Formula, Symmetry, Theory, Remark, Highest zone-center phonon frequency [cm-1]
Sr2Y2O5, Cmcm, ML-r2SCANh, without LO-TO splitting, 595
orthorhombic Ba2NiSbAs, "Cmc21, #36", ML-r2SCAN+rVV10, without LO-TO splitting, 217
orthorhombic MgZn2F6, "Cmcm, #63", ML-r2SCAN0, without LO-TO splitting, 565
triclinic Pt4O7, "P1, #1", ML-r2SCAN+U, without LO-TO splitting, 704